Estimates, from a fitted model

For each compound: ML-estimated indentation hardness [HV]; ML-estimated thermal conductivity [W/(m K)]
B<sub>2</sub>Si<sub>2</sub>O<sub>7</sub> | 1200 8.4
SnZr<sub>3</sub>S<sub>2</sub> | 450 11.8
NiSiNBrYb<sub>0.02</sub>O<sub>0.03</sub> | 595 5.9
CrNiCoAl | 612 10.1
NaEr2CuO4 | 599 2.75
Cr<sub>3</sub>Sb | 679 5.8
Ni<sub>0.94</sub>Co<sub>0.1</sub>Si<sub>1.93</sub> (Fm-3m, #225) | 1100 38.0
Tb2Zr2O7 | 1300 1.95
LiPS<sub>2</sub> | 160 2.86
MoTaS<sub>2</sub> | 584 11.0
Co<sub>1.8</sub>Cr<sub>0.2</sub>FeGe | 619 30.8
Cs3Bi3Se7Ni | 90 0.452
TaHfO | 1200 21.1
Ti<sub>0.5</sub>Nb<sub>0.5</sub>C | 3100 41.6
MgAu<sub>1.9</sub>Pd<sub>0.1</sub> | 290 72
CoSbSe | 900 6.3
Fe<sub>3</sub>Rb<sub>7</sub>F<sub>16</sub> | 160 1.76
Au0.2Ag0.8Se | 74 0.418
Mn0.5Nb0.5Ge | 562 6.6
Sn<sub>6</sub>Sr | 100 12.5
Ge<sub>2</sub>Y<sub>2</sub>Mg | 557 13.3
Mg<sub>2</sub>Al<sub>5</sub>B<sub>2</sub>Ir<sub>7</sub> | 1100 22.6
CuScSrSe<sub>3</sub> | 250 1.44
CePtRhAl | 549 13.2
TePAu | 320 2.12
Ag<sub>2</sub>S<sub>5</sub> | 120 0.75
Ho<sub>3</sub>PO<sub>7</sub> | 900 1.99
Ce<sub>1.5</sub>Co<sub>2</sub>Sn<sub>1.5</sub> (P4<sub>2</sub>/mnm, #136) | 520 2.52
Mg2.4Mn0.6 | 160 18.0
GaIr2N | 1000 18.5
In<sub>2</sub>Be<sub>3</sub>Ge<sub>6</sub>O<sub>18</sub> | 900 5.7
OP | 350 7.7